Machine-learning estimates, not calculations

At the ML-estimated r2SCAN level, S on As moving with a neighbouring V_As [0] in AlAs (zinc-blende) shows a migration barrier of 2.52 eV. According to ML-HSE06, W in interstitial configuration in charge state +1 in ZrO2 (P21/c) (monoclinic) has a diffusion barrier of 2.91 eV. According to ML-estimated r2SCAN, N(P) diffusing via V(P) in the -1 charge state in GaP (zinc-blende) has a rate-limiting migration barrier of 2.83 eV. At the ML-r2SCAN level, tin hopping via vacancies in Ge (Fd-3m) (diamond-cubic, on Ge's site, paired with a vacancy of Ge, charge +2) shows an energy barrier for diffusion (excluding formation) of 1.33 eV. According to ML-r2SCAN, the Cl_O-V_O pair, q = +3 in MgO (Fm-3m) (rock-salt) has a migration barrier of 2.4 eV. At the ML-estimated r2SCAN level, vacancy-mediated W_Si (V_Si partner) in orthorhombic NiSi shows a hopping barrier for long-range diffusion of 1.96 eV. According to ML-predicted r2SCAN, interstitial Ni atoms carrying total charge +1 in InP (F-43m) (zinc-blende) has a hopping barrier for long-range diffusion of 0.51 eV. At the surrogate r2SCAN level, C in interstitial configuration, q = -2 in GaSb (F-43m) (zinc-blende) shows a kinetic barrier to long-range diffusion of 0.78 eV. At the estimated r2SCAN level, the interstitial Nb atom, q = 0 in 4H-SiC shows a migration energy of 2.11 eV. At the estimated r2SCAN level, vacancy-assisted Cd on Ga sites (with V_Ga) with charge -4 in zinc-blende GaAs shows a kinetic barrier to long-range diffusion of 1.91 eV. At the ML-estimated HSE06 level, diffusing Cu interstitials in charge state +2 in HfZrO4 (ordered ferroelectric) shows a rate-limiting migration barrier of 1.72 eV. At the ML-predicted r2SCAN level, Sb(i), q = +3 in ZrSiO4 (zircon-type) shows a hopping barrier for long-range diffusion of 1.47 eV. At the ML-predicted HSE06 level, C interstitial [+2] in rutile SnO2 shows a kinetic barrier to long-range diffusion of 1.32 eV. According to estimated r2SCAN, the interstitial La atom in charge state +3 in zinc-blende ZnS has a migration enthalpy of 1.24 eV. According to ML-r2SCAN, Sc on the Zn site paired with a Zn vacancy [-1] in ZnTe (zinc-blende) has a rate-limiting migration barrier of 1.33 eV. According to ML-predicted r2SCAN, vacancy-assisted Ag on Rh sites (with V_Rh) in fcc Rh has a migration barrier of 1.84 eV.